Neither calculated nor measured, every value below is a machine-learned model's estimate of what the named method would find. Some random noise has been added.

[surrogate DFT (r2SCAN)] The interfacial work of separation for Au(111) on monoclinic tungsten trioxide-structured WO3(001) with 5.5 atoms of Al per square nanometre between them (remark: not checked against measurements) is 1.0 J/m^2.
In the surrogate r²SCAN+rVV10 description of CoAl(110) on TaN(10-10) (tungsten carbide type) with S at 2.6 atoms per nm² trapped beneath the film (remark: this method has passed no lab check, and failed one on pairs that react), the relaxed separation work is 0.30 J/m^2.
In the surrogate DFT (r2SCAN) description of Rh(001) in contact with rhombohedral trifluoride-structured AlF3(10-10) across an interface containing 5.0 atoms/nm² of Zr (remark: not checked against measurements), the impurity-modified work of separation is 1.0 J/m^2.
With exchange and correlation described by surrogate DFT (r2SCAN), the work of separation (relaxed separated slabs minus the joined interface, per unit area, with the impurity on its preferred side) for Co(0001) in contact with monoclinic tungsten trioxide-structured WO3(001) across an interface containing 5.5 atoms/nm² of C (remark: not checked against measurements) is about 0.37 J/m^2.
The short answer is that the surrogate DFT (r2SCAN) work of separation after relaxation for rock salt-structured ZrC(110) coated with Mo(110), with O impurities at 9.6e14 cm⁻² at the boundary (remark: not checked against measurements) is 2.7 J/m^2.
The value we adopt for the surrogate r²SCAN+rVV10 relaxed work of adhesion of an interface holding an amount of Ti equivalent to 1 ML between Fe(110) and ZrO2(001) (baddeleyite type) (remark: this method failed a lab check: a work of adhesion's change between two substrates) is about 2.5 J/m^2.
For the Pb(001)/X2 oxyorthosilicate-structured Y2SiO5(001) boundary decorated with 5.5 atoms/nm² of B (remark: this method failed a lab check: a work of adhesion's change between two substrates), the work of separation expected from surrogate r²SCAN+rVV10 is 0.5 J/m^2.
The value we adopt for the surrogate DFT (r2SCAN) film-substrate work of separation (including relaxation, with the impurity remaining on the surface where it is more stable) of the Co(0001)/Ta-terminated TaN(10-11) (tungsten carbide type) interface after the addition of H impurities at 3.8e14 cm⁻² (remark: not checked against measurements) is 3.6 J/m^2.
What does surrogate DFT (r2SCAN) give for the relaxed separation work of the Au(001)/Hf-terminated orthorhombic perovskite-structured SrHfO3(101) interface with an amount of H equivalent to 0.25 ML (remark: not checked against measurements)? 0.60 J/m^2.
We consider TaN-terminated ε-Fe2N-structured Ta2N(11-21) coated with Ag(111), with 7.8 atoms of S per square nanometre at the boundary (remark: not checked against measurements), for which the surrogate DFT (r2SCAN) work of separation after relaxation is 0.5 J/m^2.
For the relaxed work of separation of the interface between Ni(111) and Hf-terminated orthorhombic perovskite-structured SrHfO3(101) containing 13.6 atoms of Cl per square nanometre (remark: this method failed a lab check: a work of adhesion's change between two substrates), surrogate r²SCAN+rVV10 yields about 0.8 J/m^2.
For a system consisting of an interface holding 7.8e14 atoms/cm² of Zr between Zn(0001) and W-terminated tungsten carbide-structured WC(0001) (remark: not checked against measurements), the surrogate DFT (r2SCAN) interfacial work of separation is 2.5 J/m^2.
Entry for the RuAl(110)-on-Sr-terminated orthorhombic perovskite-structured SrHfO3(101) interface carrying 1.4e15 atoms/cm² of P (remark: this method failed a lab check: a work of adhesion's change between two substrates): surrogate r²SCAN+rVV10 interfacial work of separation = about 0.84 J/m^2.
In this work, the film-substrate work of separation (including relaxation, with the impurity remaining on the surface where it is more stable) for an interface holding 6.2 atoms of S per square nanometre between W(110) and molybdenum disilicide-structured WSi2(101) (remark: this method has passed no lab check, and failed one on pairs that react) at the surrogate r²SCAN+rVV10 level is 1.16 J/m^2.
The surrogate r²SCAN+rVV10 result for the relaxed work of separation (impurity left on the energetically preferred surface) of an interface holding Si at a coverage of 0.42 ML between Mo(110) and aluminium diboride-structured ScB2(10-11) (remark: this method has passed no lab check, and failed one on pairs that react) is 2.7 J/m^2.
According to surrogate DFT (r2SCAN), the film-substrate work of separation (including relaxation, with the impurity remaining on the surface where it is more stable) for molybdenum disilicide-structured MoSi2(001) coated with Al(001), with 1.3e15 P atoms per square centimetre at the boundary (remark: not checked against measurements) equals 0.9 J/m^2.
Q: What is the surrogate r²SCAN+rVV10 relaxed film-substrate work of separation for K(110)/rock salt-structured TiN(110) with 5.3 atoms of C per square nanometre between film and substrate (remark: this method has passed no lab check, and failed one on pairs that react)? A: 1.3 J/m^2.
